{"compound": "Ag3 Ca24 Pd27 Si4", "space_group": "No. 4", "method": "ML-r²SCAN", "reflectance (λ = 633 nm) [%]": 59.0}
{"compound": "Cr3 Ga1 Hf1 Te8", "space_group": "No. 160", "method": "ML-r²SCAN", "energy of zero-point lattice vibrations [meV atom⁻¹]": 24.6}
{"compound": "Mo5 Sb2 Y2", "space_group": "No. 12", "method": "ML-r2SCAN+rVV10", "Q_LSP (−ε′/ε″) at 633 nm": 0.00}
{"compound": "La4 P1 Se3", "space_group": "No. 139", "method": "ML-r²SCAN", "solar absorptance at zero transmittance [%]": 49.6}
{"compound": "NiB(111)/AgYTe2(001) Schottky contact", "method": "ML-r2SCAN+rVV10 with HSE06 band edges", "remark": "this method failed a lab check", "hole barrier height [eV]": 0.69}
{"compound": "MgTiO3(01-12)/SrMg2N2(0001) interface, fit 2", "method": "ML-r2SCAN+rVV10", "d_min (film–substrate) [angstrom]": 1.94}
{"compound": "TbNiSb(110)/CaSO4(001) interface, fit 2", "method": "ML-r2SCAN+rVV10", "d_min (film–substrate) [angstrom]": 2.29}
{"compound": "Nb4 Ni4 O5 Pd1 Te6", "space_group": "No. 63", "method": "ML-r2SCAN+rVV10", "reflectance (λ = 450 nm) [%]": 40.5}
{"compound": "ScMn4Te6Se2", "space_group": "F-43m", "method": "ML-r²SCAN", "volume-normalized absorption cross section of a small nanosphere in water (700–1350 nm) [μm²/μm³]": 9.6}
{"compound": "a-Fe73B12Al8Mo7", "method": "ML-r²SCAN", "remark": "a learned potential made the glass", "⟨CN⟩": 12.4}
{"compound": "SrIn2GeSi", "space_group": "P3m1", "method": "ML-r²SCAN", "cell volume per atom [Å^3/atom]": 26.7}
{"compound": "Ag2 La2 Zn1", "space_group": "No. 160", "method": "ML-r²SCAN", "absorptive part of the interband relative permittivity at 3 eV": 6.34}
{"compound": "Al1 Cu1 Sr1 Zn1", "space_group": "No. 8", "method": "ML-r²SCAN", "unscreened intraband plasma energy [eV]": 4.75}
{"compound": "Ni1 Se2 Tl2", "space_group": "No. 55", "method": "ML-r2SCAN+rVV10", "absorptive part of the interband relative permittivity at 1 eV": 8.7}
{"compound": "Ag1 La1 Sb1", "space_group": "No. 186", "method": "ML-r²SCAN", "reflectance (λ = 650 nm) [%]": 48.4}
{"compound": "Ca3 Ni1 O6 Sc1", "space_group": "No. 15", "system": "(010) facet", "method": "ML-r2SCAN+U", "predicted band gap at the surface [eV]": 0.80}